Estimated by a model fitted to DFT

[surrogate r2SCAN] GaN, Sr interstitial carrying total charge +2, wurtzite: hopping barrier for long-range diffusion = 1.28 eV
[surrogate r2SCAN] CaF2 in Fm-3m, vacancy-mediated Si diffusion, fluorite-type, on F's site, paired with a vacancy of F, charge 0: energy barrier for diffusion (excluding formation) = 1.82 eV
[ML-HSE06] In2O3, interstitially diffusing Zr [+2], bixbyite: migration barrier = 1.88 eV
[surrogate r2SCAN] Pt in Fm-3m, Pt-site Nb with an adjacent Pt vacancy, fcc: migration enthalpy = 1.32 eV
[ML-predicted r2SCAN] ZrN, Na substituting N and migrating via a N vacancy, rock-salt: migration barrier = 3.52 eV
[surrogate HSE06] Sc2O3 in Ia-3, vacancy-mediated I diffusion, bixbyite, on O's site, paired with a vacancy of O, charge -1: migration energy = 3.37 eV
[estimated r2SCAN] Al, vacancy-assisted Ti on Al sites (with V_Al), fcc: hopping barrier for long-range diffusion = 1.57 eV
[surrogate HSE06] zinc-blende ZnTe, As_Te + V_Te complex in charge state -1: migration barrier = 2.01 eV
[ML-r2SCAN] WS2, Cl_int in charge state -1, bulk 2H: energy barrier for diffusion (excluding formation) = 0.88 eV
[ML-predicted r2SCAN] ZnSe in F-43m, W migration by the interstitial mechanism, zinc-blende, charge +1: migration barrier = 0.96 eV
[ML-predicted r2SCAN] HfSiO4 in I41/amd, Re interstitial, q = +3, zircon-type: rate-limiting migration barrier = 1.27 eV
[surrogate r2SCAN] GeO2 in P42/mnm, 0 state of the Te_O–V_O complex, rutile: hopping barrier for long-range diffusion = 3.81 eV